1. amorphous AlSiLaOx (Al:Si:La = 71:17:12): ML-r²SCAN+rVV10 (remark: a learned potential made the glass) formation energy -3.26 eV/atom
2. amorphous Si₀.₅C₀.₅:H (30 at.% H, 1.766 g/cc): ML-r²SCAN+rVV10 (remark: a learned potential made the glass) formation energy 0.11 eV/atom
3. Mo–Cu glass (51 at.% Mo and 49 at.% Cu): ML-r2SCAN meta-GGA (remark: a learned potential made the glass) formation energy 0.31 eV/atom
4. amorphous Hf62Ba38 oxide: ML-r²SCAN+rVV10 (remark: a learned potential made the glass) formation energy -3.57 eV/atom
5. amorphous Ti–As–Sb–Se (27 at.% Ti, 30 at.% As, 31 at.% Sb and 12 at.% Se): ML-r²SCAN+rVV10 (remark: a learned potential made the glass) formation energy -0.31 eV/atom
6. amorphous Ge27Te65Se8: ML-r²SCAN+rVV10 (remark: a learned potential made the glass) formation energy 0.04 eV/atom
7. amorphous InSiZnOx (In:Si:Zn = 65:17:18): ML-r²SCAN+rVV10 (remark: a learned potential made the glass) formation energy -1.98 eV/atom
8. Cu–Zr–Ga glass (51 at.% Cu, 38 at.% Zr and 11 at.% Ga): ML-r2SCAN meta-GGA (remark: a learned potential made the glass) formation energy -0.14 eV/atom
9. amorphous HfPZnOx (Hf:P:Zn = 89:8:3): ML-r²SCAN+rVV10 (remark: a learned potential made the glass) formation energy -3.59 eV/atom
10. amorphous NbZrTaOx (Nb:Zr:Ta = 67:17:16): ML-r²SCAN+rVV10 (remark: a learned potential made the glass) formation energy -3.00 eV/atom
11. amorphous Ge85Y15 oxide: ML-r²SCAN+rVV10 (remark: a learned potential made the glass) formation energy -1.99 eV/atom
12. amorphous Si-Al-O-N (cation ratio Si:Al = 57:43, N/(N+O) = 0.06): ML-r²SCAN+rVV10 (remark: a learned potential made the glass) formation energy -2.90 eV/atom